According to ML-r2SCAN+U, MgFe₄O₁₀·4H₂O(100) (P1̄) (from the bulk band edges) has an ionization potential (IP) of 6.95 eV.
At the ML-r2SCAN+rVV10 level, O₂Sb₃Sr₆ (I4/mmm) shows an estimated E_gap of 0.00 eV.
According to ML-DFT-r2SCAN, MoPt₂Si₃ on a CdTe(001) substrate has a specific interfacial energy of 0.89 J/m^2.
According to ML-DFT-r2SCAN, largely disordered HfPt deposited on a-ZrO₂, interfacial oxygen 4.5 nm⁻² (remark: a learned potential made the glass) has an unrelaxed work of adhesion of 4.56 J/m^2.
According to ML-r2SCAN with HSE06 band edges, P(Si) in CSi (R3m) (remark: further charges may be stable) has a donor level (0/1+) above Ev of 2.77 eV.
At the ML-DFT-HSE06 level, CuRaS₃Yb (Cmcm) shows an estimated E_gap of 1.39 eV.
According to ML-r2SCAN with HSE06's shift, amorphous Si95P5 oxynitride with 25% N (remark: a learned potential made the glass; this method failed a lab check) has an estimated Tauc gap energy ET of 5.65 eV.
According to ML-DFT-r2SCAN, AlO₃P (R3) has a static dielectric constant of 6.7.
At the ML model of a learned potential level, amorphous La42Si23Al22Mg13 oxide shows a dens. of 4.51 g/cm^3.
According to ML-DFT-r2SCAN, amorphous iron-tantalum-yttrium-phosphorus alloy (62 at.% Fe, 20 at.% Ta, 11 at.% Y and 7 at.% P) (remark: a learned potential made the glass) has a formation energy E_f of 0.02 eV atom⁻¹.
According to ML-r2SCAN+rVV10, MgAl₂O₄(110) covered by ScPd₃(110) (remark: this method failed a lab check) has an interface separation energy of 1.92 J/m^2.
According to ML-DFT-r2SCAN, a neutral O vacancy in CVO4 (Cmmm) (O-rich) has a formation enthalpy of 3.16 eV.
At the ML-DD-r2SCANH level, AlCLi (F4̄3m) shows an estimated E_gap of 1.88 eV.
At the ML-DFT-r2SCAN level, In₄ScSr₃ (P4/mmm) shows a Drude plasma energy ħΩ_p of 4.22 eV.
At the ML-r2SCAN+rVV10 with HSE06 band edges level, BeO(101̄0)/ZnF₂(101), coincidence cell 2 shows a valence-band edge of BeO above that of ZnF₂ of 1.22 eV.
According to ML-r2SCAN+rVV10, O₇Rb₂TeU (P1̄) has an E_f of -2.30 eV atom⁻¹.